Surrogate-model predictions

ML-r2SCAN+rVV10 gives the hexagonal Ti (10-10)/rhombohedral PdCoO2 (01-15) interface an ideal work of separation (W_sep) of 5.7 J m-2.
ML-r2SCAN+rVV10 gives the cubic ZrO2 (110)/half-Heusler YNiSb (110) interface an ideal work of separation (W_sep) of 2.03 J m-2.
ML-r2SCAN+rVV10 gives Pm-3n Mo3Si(100) on P63/mmc Pm(0001) an ideal work of separation (W_sep) of 3.13 J m-2.
ML-r2SCAN+rVV10 predicts that the rhombohedral Bi4Se3 (0001)/AlB2-type YbSi2 (11-21) interface has an ideal work of separation (W_sep) of 0.85 J m-2.